Predictions of a model fitted to DFT for known or invented materials (not calculations)

Calculations on Mg$_{Ga}$ in C1 Ga1 N3 Zn1 (P6$_3$mc) with an ML model of the study of a defect (r2SCAN, against HSE06's band edges) (remark: further charges may be stable) yield a ΔE$_f$ of the defect at midgap under optimal growth conditions for its formation of 0.41 eV.
With an ML model of the study of a defect (r2SCAN, against HSE06's band edges), we obtain for interstitial Ag in Sc2WO6 (P42/mnm) (remark: further charges may be stable) a ΔE$_f$ of the defect at midgap under optimal growth conditions for its formation of 2.86 eV.
Calculations on Ca$_{Mg}$ in Ca3 Mg1 Nb2 O9 (P$\bar{3}$m1) (growth conditions giving the lowest defect formation energy) with ML-r2SCAN with HSE06 band edges (remark: further charges may be stable) yield a defect formation energy at mid-gap of 1.02 eV.
Calculations on Ga$_{Te}$ in Ag1 Ga1 Te2 (I$\bar{4}$2d) (growth conditions giving the lowest defect formation energy) with ML-r2SCAN+rVV10 with HSE06 band edges (remark: further charges may be stable) yield a defect formation energy at mid-gap of 2.09 eV.
Calculations on Co$_{Zn}$ in Al1 Cu1 S4 Zn2 (I$\bar{4}$2m) (growth conditions giving the lowest defect formation energy) with ML-r2SCAN with HSE06 band edges (remark: further charges may be stable) yield a defect formation energy at mid-gap of -0.06 eV.
Calculations on F$_{O}$ in Bi1 Lu1 O3 (C2/c) (growth conditions giving the lowest defect formation energy) with ML-r2SCAN with HSE06 band edges (remark: further charges may be stable) yield a defect formation energy at mid-gap of -0.04 eV.
Calculations on Al$_{Si}$ in As3 Be2 Sb1 Si2 (C2) with an ML model of the study of a defect (r2SCAN, against HSE06's band edges) (remark: further charges may be stable) yield a ΔE$_f$ of the defect at midgap under optimal growth conditions for its formation of 0.05 eV.
With ML-r2SCAN with HSE06 band edges, we obtain for interstitial H in Tb3CuSiSe7 (P63) (in the growth that favours it most) (remark: further charges may be stable) a defect formation energy at mid-gap of 1.81 eV.
With ML-r2SCAN with HSE06 band edges, we obtain for O vacancy in Bi6Sn3TeO18 (P1) (in the growth that favours it most) (remark: further charges may be stable) a defect formation energy at mid-gap of 1.01 eV.
Calculations on Ho$_{Sc}$ in As1 Sc3 Te3 (I4$_1$32) with an ML model of the study of a defect (r2SCAN, against HSE06's band edges) (remark: further charges may be stable) yield a ΔE$_f$ of the defect at midgap under optimal growth conditions for its formation of 0.12 eV.
Calculations on Sr vacancy in Sr4Nb2O9 (P63/m) (in the growth that favours it most) with ML-r2SCAN with HSE06 band edges (remark: further charges may be stable) yield a defect formation energy at mid-gap of 0.88 eV.
Calculations on Te on Bi's site in Hf2Rh2BiAs (Pm) (in the growth that favours it most) with ML-r2SCAN with HSE06 band edges (remark: further charges may be stable) yield a defect formation energy at mid-gap of 0.20 eV.